{"compound": "Au5Ca2As2 (001)", "space_group": "P4/mmm", "method": "ML-r2SCAN", "vacuum work function [eV]": 4.32}
{"compound": "SnZr2Te2 (0001)", "space_group": "P-31m", "method": "ML-r2SCAN+D4", "vacuum work function [eV]": 5.14}